Machine-learning estimates, not calculations

F-43m BeS(111)A on P21/m PbTi3O7(001) was studied in ML-estimated r²SCAN+rVV10, where its ideal work of separation (W_sep) equals 1.08 J/m^2.

PdGa(111) [P213] on a nickel monoaluminide (111) [Pm-3m] substrate was studied in ML-estimated r²SCAN+rVV10, where its ideal work of separation (W_sep) equals 4.04 J/m^2.

indium bismuthide (001) [P4/nmm] on a carbon(0001) [P63/mmc] substrate was studied in ML-estimated r²SCAN+rVV10, where its ideal work of separation (W_sep) equals 0.3 J/m^2.

yttrium monosilicide (111) (CrB type) with a gold(001) overlayer was studied in ML-estimated r²SCAN+rVV10 (remark: this method has passed no lab check, and failed one on pairs that react), where its separation work equals 2.5 J/m^2.

Within ML-estimated r²SCAN+rVV10, neodymium monoselenide (100) [Fm-3m] on a niobium nitride (10-10) [P-6m2] substrate is found to have an ideal work of separation (W_sep) of 2.09 J/m^2.

Within ML-estimated r²SCAN+rVV10, niobium phosphide (101) [I41md] on a tribarium silicate (112) [I4/mcm] substrate (remark: this method failed a lab check: work of separation) is found to have an ideal work of separation (W_sep) of 0.81 J/m^2.

Fd-3m PrMg2(110) on P63/mmc Hf(0001) was studied in ML-estimated r²SCAN+rVV10, where its ideal work of separation (W_sep) equals 2.63 J/m^2.

cobalt monosilicide (110) [P213] on a SrCaSi(100) [Pnma] substrate was studied in ML-estimated r²SCAN+rVV10 (remark: this method failed a lab check: work of separation), where its ideal work of separation (W_sep) equals 1.65 J/m^2.

Bi2GeTe4(0001) [R-3m] on a cadmium selenide (0001)B [P63mc] substrate was studied in ML-estimated r²SCAN+rVV10, where its ideal work of separation (W_sep) equals 0.39 J/m^2.

Within ML-estimated r²SCAN+rVV10, Al-terminated titanium aluminum carbide 312 (0001) (312 MAX type) with a beryllium(0001) overlayer (remark: this method has passed no lab check, and failed one on pairs that react) is found to have a separation work of 2.59 J/m^2.

holmium(10-11) [P63/mmc] on an indium(001) [I4/mmm] substrate was studied in ML-estimated r²SCAN+rVV10, where its ideal work of separation (W_sep) equals 2.26 J/m^2.

niobium(110) [Im-3m] on a rhenium(10-11) [P63/mmc] substrate was studied in ML-estimated r²SCAN+rVV10, where its ideal work of separation (W_sep) equals 5.81 J/m^2.

P4/mmm NbRu(101) on I4/mmm MoSi2(101) was studied in ML-estimated r²SCAN+rVV10, where its ideal work of separation (W_sep) equals 4.43 J/m^2.

YPt3(110) [Pm-3m] on an InGaO3(11-20) [P63/mmc] substrate was studied in ML-estimated r²SCAN+rVV10 (remark: this method failed a lab check: work of separation), where its ideal work of separation (W_sep) equals 2.23 J/m^2.

Within ML-estimated r²SCAN+rVV10, Pd5B2(100) [C2/c] on a gallium oxide (01-12) [R-3c] substrate (remark: this method failed a lab check: work of separation) is found to have an ideal work of separation (W_sep) of 1.79 J/m^2.

Within ML-estimated r²SCAN+rVV10, niobium diantimonide (10-1) [C2/m] on a NbGa3(101) [I4/mmm] substrate is found to have an ideal work of separation (W_sep) of 2.46 J/m^2.

Within ML-estimated r²SCAN+rVV10, P21/m V2O5(001) on Pmn21 Ag3PS4(100) is found to have an ideal work of separation (W_sep) of 0.38 J/m^2.

Within ML-estimated r²SCAN+rVV10, VRh3(100) [Pm-3m] on a lutetium nitride (100) [Fm-3m] substrate (remark: this method failed a lab check: work of separation) is found to have an ideal work of separation (W_sep) of 2.39 J/m^2.

Within ML-estimated r²SCAN+rVV10, dihafnium sulfide (0001) [P63/mmc] on a ruthenium diarsenide (101) [Pnnm] substrate (remark: this method failed a lab check: work of separation) is found to have an ideal work of separation (W_sep) of 4.07 J/m^2.

Ca(111) on LaGaO3(100) (orthorhombic perovskite structure) was studied in ML-estimated r²SCAN+rVV10 (remark: this method failed a lab check: a work of adhesion's change between two substrates), where its separation work equals 2.01 J/m^2.

argon(111) [Fm-3m] on an aluminum fluoride (0001) [R-3c] substrate was studied in ML-estimated r²SCAN+rVV10, where its ideal work of separation (W_sep) equals 0.2 J/m^2.

Within ML-estimated r²SCAN+rVV10, ScAlN2(010) [Pmc21] [wurtzite (10-10)] on a copper aluminum oxide (11-20) [R-3m] substrate is found to have an ideal work of separation (W_sep) of 1.81 J/m^2.

magnesium(0001) [P63/mmc] on an YPt2(110) [Fd-3m] substrate was studied in ML-estimated r²SCAN+rVV10, where its ideal work of separation (W_sep) equals 2.72 J/m^2.

Within ML-estimated r²SCAN+rVV10, hafnium oxide (100) (polar orthorhombic hafnia structure) with a platinum(001) overlayer (remark: this method failed a lab check: a work of adhesion's change between two substrates) is found to have a separation work of 1.48 J/m^2.